Neural-network predictions for real and hypothetical materials (not simulated directly):

With ML-r2SCAN, we obtain for the (140) face of orthorhombic Nb4Ge3 in Pbam, No. 55 a work function of 4.26 eV.